Estimated by a model fitted to DFT

ferroelectric orthorhombic HfO2, W(Hf)–Sn(Hf) pair by estimated HSE06 => binding energy (positive if they attract) (Fermi level at the host's own trapped hole's level) 0.21 eV